Surrogate-model predictions

At the ML-HSE06 level, Ca on the Si site next to a Zn atom occupying a Si site in diamond cubic Si (Fd-3m) shows a complex binding energy, Ca_Si(+1) + Zn_Si(0) → Ca_Si–Zn_Si(+1) of 2.01 eV.
According to surrogate HSE06, a single As atom replacing O with the Nb_Hf substitutional defect as its nearest neighbour in monoclinic HfO2 has a binding energy with the Fermi level at the host's own trapped hole's level of -1.14 eV.
At the estimated HSE06 level, a V_Mg vacancy beside substitutional Cd on the Mg sublattice in MgO (Fm-3m) shows an energy released by the reaction Cd_Mg(+1) + v_Mg(-1) → Cd_Mg–v_Mg(0) of 1.18 eV.
According to surrogate HSE06, a complex of a single Y atom replacing Zr and Mn occupying one Zr site at nearest-neighbour separation in Hf0.5Zr0.5O2 in hafnia's polar orthorhombic form, with Hf and Zr in alternate (001) planes has a binding energy (positive if they attract) (Mn_Zr(-3) + Y_Zr(-1) → Mn_Zr–Y_Zr(-4)) of -0.35 eV.
According to surrogate HSE06, the Y_Ga-C_i complex in α-GaN has a binding energy (positive if they attract) (Fermi level at the valence band's top) of 0.36 eV.
According to ML-HSE06, the Sc-on-Si substitution directly beside the H interstitial in 4H-SiC (P63mc) has a binding energy (positive if they attract) (Sc_Si(-1) + H_i(+1) → Sc_Si–H_i(0)) of 1.69 eV.
At the ML-HSE06 level, one Sc atom in place of a host Ga atom adjacent to the Be-on-Ga substitution in cubic GaAs shows a pair binding energy (Be_Ga(-1) + Sc_Ga(0) → Be_Ga–Sc_Ga(-1)) of 0.03 eV.
According to estimated HSE06, substitutional S on the O sublattice beside Ca substituting for In in bixbyite In2O3 has a binding energy with the Fermi level at the host's own trapped hole's level of 2.34 eV.
At the estimated HSE06 level, a single K interstitial in the first coordination shell of the N interstitial in wurtzite AlN (P63mc) shows a fixed-charge binding energy (q = +2) of -0.43 eV.
According to ML-estimated HSE06, a complex of an extra, interstitial chlorine atom and a hydrogen interstitial in α-Al2O3 has a binding energy (positive if they attract) (Cl_i(+2) + H_i(+1) → Cl_i–H_i(+3)) of -0.2 eV.
At the ML-HSE06 level, As on the N sublattice paired with the H_i defect at nearest-neighbour distance in beta-Si3N4 (P63/m) shows a stabilization energy of the pair in As_N(0) + H_i(+1) → As_N–H_i(+1) of 0.37 eV.
According to surrogate HSE06, a complex of P occupying one O site and Sc occupying one Ga site at nearest-neighbour separation in β-Ga2O3 has a binding energy (positive if they attract) (P_O(+1) + Sc_Ga(0) → P_O–Sc_Ga(+1)) of -0.21 eV.
According to estimated HSE06, interstitial C in the first coordination shell of substitutional O on the C site in cubic diamond (C) has a binding energy (positive if they attract) (O_C(-1) + C_i(0) → O_C–C_i(-1)) of 5.74 eV.
At the ML-estimated HSE06 level, a Cl atom occupying a Se site paired with Te at a Se site in 2H-WSe2 (P63/mmc) shows an association energy for Cl_Se(0) + Te_Se(0) → Cl_Se–Te_Se(0) of 0.03 eV.
According to ML-HSE06, Fe on La's site next to interstitial Fe in rhombohedral LaAlO3 has a binding energy (positive if they attract) (Fe_La(-2) + Fe_i(0) → Fe_La–Fe_i(-2)) of 1.2 eV.
According to ML-HSE06, Hf substituting for Si and one As atom in place of a host Si atom on neighbouring sites in low quartz (SiO2) has a binding energy (attraction positive) for As_Si(+1) + Hf_Si(0) → As_Si–Hf_Si(+1) of 0.26 eV.
At the surrogate HSE06 level, N on O's site next to W on Be's site in wurtzite BeO shows a fixed-charge binding energy (q = -2) of 0.04 eV.
According to ML-predicted HSE06, an empty Si lattice site immediately neighbouring one Sr atom in place of a host Si atom in zircon-type ZrSiO4 has a binding energy (positive if they attract) (Sr_Si(-2) + v_Si(-2) → Sr_Si–v_Si(-4)) of 0.69 eV.
At the surrogate HSE06 level, the nearest-neighbour pair of Sn occupying one Zn site and B occupying one Zn site in wurtzite ZnO (P63mc) shows a binding energy with the Fermi level at the conduction band's bottom of 0.43 eV.
At the estimated HSE06 level, the nearest-neighbour pair of the Ge monovacancy and one Na atom in an interstitial position in diamond-cubic Ge shows a fixed-charge binding energy (q = 0) of 0.72 eV.
According to ML-estimated HSE06, interstitial Li next to interstitial Mn in zinc-blende AlAs (F-43m) has a complex binding energy for total charge +1 of 0.2 eV.